Approximate values from a learned model for real and hypothetical materials:

With ML-r2SCAN with hybrid band edges, we obtain for an amorphous Si$_{0.9}$B$_{0.1}$O$_{1.95}$/4H-SiC gate stack (remark: a learned potential made the glass; this method failed a lab check) a conduction band discontinuity (barrier for electrons) of 3.19 eV.
With ML-DFT-r2SCAN, we obtain for Sc5Zn4Ga in P4/mmm an estimated band gap of 0.00 eV.